Estimates for ideal, clean interfaces

We ran ML-r2SCAN+rVV10 on the cubic ZrRu(111)/ζ-Fe2N-type W2C(010) interface and found that its ideal work of separation (W_sep) is 5.02 J m⁻².